Learned estimates of DFT results for possibly hypothetical materials (not calculations).

Compound & Space group & Functional & Remark & Predicted band gap [eV] \\
\hline
RbNa$_3$Bi$_4$S$_8$ & R3m & ML-r²SCAN & - & 1.6 \\
BaAs$_3$ & P6$_3$mc & ML-r2SCAN+rVV10 & - & 0.0 \\
Ce$_2$Ho$_{23}$MnPuTeSe$_{18}$S$_3$ & P1 & ML-r2SCAN+rVV10 & 4f levels left out & 0.0 \\
TiPd$_4$Ta$_4$ & I4/mmm & ML-r²SCAN & - & 0.0 \\
Zr2VNi & P4/mmm & ML-r²SCAN & - & 0.0 \\
LaInAg$_6$P$_4$O$_{17}$ & Imma & ML-r²SCAN & - & 0.6 \\
V3Mg2 & C2/m & ML-r²SCAN & - & 0.0 \\
Mg$_{14}$SnS$_{16}$ & P-1 & ML-r2SCAN+rVV10 & - & 1.6 \\
MgPdCuAu & F-43m & ML-r²SCAN & - & 0.0 \\
Sr$_3$PdAu$_2$In$_3$ & P-62m & ML-r²SCAN & - & 0.0 \\
Ba$_3$Ca$_3$Mg$_2$In$_2$Pt$_2$ & P6$_3$/mmc & ML-r²SCAN & - & 0.0 \\
Cr3CoCu4 & I4/mmm & ML-r²SCAN & - & 0.0 \\
Li$_9$Ti$_{20}$N$_{30}$ & C2 & ML-r²SCAN & - & 0.0 \\
V$_5$S$_2$ & I4/mmm & ML-rev-vdW-DF2 & - & 0.0 \\
La3Mg2AlSi2O12 & C2/m & ML-r²SCAN & - & 4.5 \\
Lu2TeAu3 & Pmm2, No. 25 & ML-r²SCAN & - & 0.0 \\